{"formula": "HfTaNi₂Cu₂Al₂", "sg": "P-4m2, No. 115", "xc": "ML-r2SCAN", "remark": "probably metallic, and in good metals electrons carry most of the heat", "minimum lattice thermal conductivity [W/(m K)]": 1.0}
{"formula": "TiCuPtZn", "sg": "R3m, No. 160", "xc": "ML-r2SCAN", "interband ε2 (0.75 eV)": 27}
{"formula": "Li₂CoO₂", "sg": "Immm, No. 71", "xc": "ML-r2SCAN", "vibrational free energy (200 K) [meV/atom]": 65}
{"formula": "NiRhO₄", "sg": "P2/m, No. 10", "xc": "ML-r2SCAN+U", "log moment slope with log volume": 2.3}
{"formula": "PbSn₂S₃", "sg": "P2₁2₁2, No. 18", "xc": "ML-r2SCAN+rVV10", "universal anisotropy index": 1.3}
{"formula": "SrGaF₄", "sg": "I4/mcm, No. 140", "xc": "ML-HSE06", "volume [Å³/atom]": 16}
{"formula": "ZrIr2Zn", "sg": "Fm-3m", "xc": "ML-r2SCAN", "interband ε2 (5 eV)": 16}
{"formula": "ScSN", "sg": "I4/mmm, No. 139", "xc": "ML-r2SCAN+rVV10", "net moment [μB/atom]": 0.00}
{"formula": "Rb₅Ag₄₂", "sg": "Cmmm, No. 65", "xc": "ML-r2SCAN+rVV10", "permittivity at 633 nm (ε2)": 6}
{"formula": "hexagonal Ta₂GaC(0001)/cubic Cu(110) junction", "xc": "ML-r2SCAN+rVV10", "shortest distance across [Å]": 2.5}
{"formula": "LiRhS₂", "sg": "P-3m1, No. 164", "xc": "ML-r2SCAN shifted to the HSE06 gap+SOC", "direct absorption at 589 nm [per μm]": 9}
{"formula": "YNi₄Ga", "sg": "Cmmm, No. 65", "xc": "ML-r2SCAN", "lowest plasma frequency [eV]": 3.6}